## ordered CaS₀.₇₅Se₀.₂₅ (Cmmm)
ML-r2SCAN+rVV10 results
electron density of states mass: 0.85 m_e

## Ge₁₂H₁₉NO₇ (P2₁)
ML-r2SCAN+rVV10 results
electron density of states mass: 3.5 m_e

## Ca₂CoMn₃O₈ (C2/m)
ML-r2SCAN+U results
electron density of states mass: 1.68 m_e

## AgCrO₄ (Pnma)
ML-DFT (r2SCAN) results
electron density of states mass: 6.3 m_e